# Estimates from a network trained on simulations (not first-principles results)

Calculations on a-Se₆₂Ge₂₁S₉Ga₈ with an ML model of a learned potential yield a mass density of 3.9 g/cm^3.
With ML-HSE06, we obtain for Ga27As26N (F-43m) an estimated energy gap of 0.6 eV.
Calculations on the interface between Zr₃Ca and a-Al₂O₃ with ML-r²SCAN (remark: a learned potential made the glass) yield a work of adhesion Wad for rigid separation of 2.8 J/m2.
Calculations on InPSSi (Pmn2₁) with ML-r²SCAN yield a hole effective mass mp* of 0.5 m_e.
Calculations on the (1 1 1̄) surface plane of Bi₃SiTh₄ (P2/c) with ML-r2SCAN+rVV10 yield a surface energy per unit area of 1.0 J/m2.
Calculations on a F vacancy defect (v_F) in BrFN₂Sr₂ (Pnma) with ML-HSE06 (remark: further charges may be stable) yield an E(+1/0) - E_VBM of 1.9 eV.
With ML-r²SCAN, we obtain for the interface between Al₃Au and a-HfSiO₄ (remark: a learned potential made the glass; this method failed a lab check) an effective metal work function of 3.9 eV.
With ML-HSE06, we obtain for Br₁₄Cl₂I₃₂Pa₇Rb₁₆Zr (R3m) an estimated energy gap of 2.4 eV.
Calculations on a Ti(0001) contact to ML InSe with ML-r2SCAN+rVV10 with HSE06 band edges (remark: this method failed a lab check) yield a Schottky barrier to the conduction band of 1.0 eV.
Calculations on a dilute Si solute in Bi (C2/m) with ML-r2SCAN+rVV10 yield a heat of solution with respect to the pure elemental solute of 1.1 eV.
Calculations on a solid solution of hydrogen in tantalum at a temperature of 550 K with ML-r²SCAN yield a Gibbs energy of GB segregation of -0.6 eV.
Calculations on InGaAs (In content 81.25%)/In₀.₃₇₅Al₀.₅Ga₀.₁₂₅As, (001) orientation, at the in-plane lattice constant of AlP with ML-HSE06 + SOC (remark: this method failed a lab check) yield a conduction band offset ΔEc (positive if lower in In₀.₈₁₂₅Ga₀.₁₈₇₅As) of 0.5 eV.